# Estimates from a network trained on simulations for known or invented materials (not first-principles results)

With ML-r2SCAN+rVV10, we obtain for Pm-3m ZrRh3(100) on R-3 La4Ti3O12(10-14), fit 2 (remark: this method failed a lab check) a work of separation of 1.91 J/m². With ML-r2SCAN with HSE06 band edges, we obtain for the ZrW2/4H-SiC(0001) interface (remark: this method failed a lab check) an electron barrier of 1.11 eV.